# Predictions of a model fitted to DFT for possibly hypothetical materials

When Au6 Sc1 Zr1 [Pmm2] is calculated with ML-r2SCAN, the bulk modulus is 146 GPa.
We ran ML-r2SCAN on Tl2MgTe2 [P3m1] and found that its bulk modulus is 18 GPa.
When the tetragonal Sn(110)/orthorhombic CaSO4(010) contact is calculated with ML-r²SCAN+rVV10 with HSE06 band edges (remark: this method failed a lab check), the n-type barrier height is 4.0 eV.
When Cu6 Sr5 [Cmmm] is calculated with ML-r2SCAN, the E_f is 0.0 eV per atom.
When PdIn2Se4 [P21/c] is calculated with ML-HSE06, the predicted VBM–CBM gap is 1.5 eV.
We ran ML-r2SCAN on a (01-15) slab of As5 Cd3 Nb2 Sb3 Sn3 [R3m] and found that its E_surf is 0.5 J/m2.
When Zn diffusing interstitially in N4 W1 Zn3 [Pmn2_1] (ion charge: 2, path: the easiest) is calculated with ML-HSE06 on a learned potential's paths, the diffusion barrier is 0.3 eV.
When a-ZrMgHfSiOxNy (Zr:Mg:Hf:Si = 32:32:19:17, O:N = 74:26) is calculated with ML-r²SCAN+rVV10 (remark: a learned potential made the glass), the mass per unit volume is 5.4 g/cm^3.
When Sc3InB [Pm-3m] is calculated with ML-r2SCAN, the electrical resistivity at 300 K is 80 μΩ cm.
We ran ML-r²SCAN+rVV10 on amorphous Ba53Al47 oxide (remark: a learned potential made the glass) and found that its mass per unit volume is 4.5 g/cm^3.
When the Ca vacancy (V_Ca) in C1 Ca1 N2 [Pnnm] (in the growth environment that most promotes this defect) is calculated with ML-r²SCAN with HSE06 band edges (remark: further charges may be stable), the formation energy ΔEf with the Fermi level at the center of the bandgap is 3.2 eV.
When Al1 Mg1 Nb1 [P4/nmm] is calculated with ML-r²SCAN+rVV10, the Drude plasma frequency is 4.4 eV.
When the cubic VN(100)/trigonal Mg4Ta2O9(0001) contact is calculated with ML-r²SCAN+rVV10 with HSE06 band edges (remark: this method failed a lab check), the n-type barrier height is 2.7 eV.
We ran ML-r²SCAN+rVV10 with HSE06 band edges on 1L ZrS2 contacted by VN(100) (remark: this method failed a lab check) and found that its n-type barrier height is 0.3 eV.
When Ba2CoSbO6 [C2/m] is calculated with ML-HSE06, the predicted VBM–CBM gap is 2.9 eV.
When the (10-10) surface of AlTi4B3 [P63/mmc] is calculated with ML-r2SCAN, the E_surf is 2.4 J/m2.